We used a machine-learned model to estimate what the named method would give for every value below; these are not calculations or measurements. Some random noise has been added.

In ML-estimated HSE06 hybrid DFT, the binding energy Eb for neutral defects (isolated defects minus complex) associated with the (Ge(B) + Mn(i)) complex in cubic BAs (F-43m) is about -0.1 eV.
Estimated segregation energy (negative when the best interface site is more stable than a site inside the semiconductor) for Zn on a host lattice site at the interface of CuSe2 on Si(100) (remark: an idealized interface) (ML-estimated r2SCAN meta-GGA): about -1.7 eV.
ML-estimated r2SCAN meta-GGA | Ag(111)/Ta-terminated TaB2(0001) (aluminium diboride type) with O at a dose of 1.7e14 cm^-2 between film and substrate (remark: not checked against measurements) | film-substrate work of separation (including relaxation, with the impurity remaining on the surface where it is more stable) | 2.03 J/m2
For a system consisting of the EuSi2/SiGe(100) interface with substitutional As (remark: an idealized interface), the ML-estimated r2SCAN meta-GGA best-site segregation energy is -0.5 eV.
For the Cd-Pt pair (Cd<sub>Ga</sub>–Pt<sub>i</sub>) in zinc blende gallium antimonide, the complex binding energy (neutral defects, > 0 is attractive) at the ML-estimated HSE06 hybrid DFT level of theory is about 1.1 eV.
